These calculated values have been blurred a little, so none is exact.

Entry for substitutional B on the Ge site at the GaAs/Ge(001) interface (1.55×10¹⁴ cm⁻²): approximate HSE interfacial segregation energy (Ge bulk reference) = about -0.1 eV.
The approximate HSE result for the binding energy (Fermi energy at the valence band edge, positive if bound) of a complex of aluminum substituting for zinc and gallium substituting for zinc (AlZn–GaZn) in zinc monoxide (ZnO) is -0.6 eV.
In this work, the segregation energy relative to the bulk for substitutional As on Ge site 5 (5 Ti, 1 Ge and 1 Si neighbors) in the amorphous Ti$_{0.33}$(Si,Ge)0.67 contact film on Si$_{0.5}$Ge$_{0.5}$ (sample 2) at the approximate r2SCAN (Ansatz, on VASP's structure, k points: 4) level is about -0.88 eV.
In the approximate HSE description of a complex of zinc substituting for aluminum and a nitrogen-site vacancy (ZnAl–VN) in aluminium nitride (AlN) (remark: at or just beyond a band edge in HSE06), the charge-state transition level (3-/2-) under the CBM is -0.48 eV.
The value we adopt for the approximate r²SCAN impurity segregation energy (interface minus bulk Si$_{0.5}$Ge$_{0.5}$) of the Si$_{0.5}$Ge$_{0.5}$/Si(111) heterostructure with an interfacial Ge or Si atom replaced by Tl (1.95×10¹⁴ cm⁻²) (remark: the alloy is an ordered stand-in) is about 0.0 eV.
